# Surrogate-model predictions for possibly hypothetical materials (not calculations)

With ML-r²SCAN+U, we obtain for tetragonal V2Mn2BaO8 (I41/acd, No. 142) a CBM effective mass of 13.1 m_e.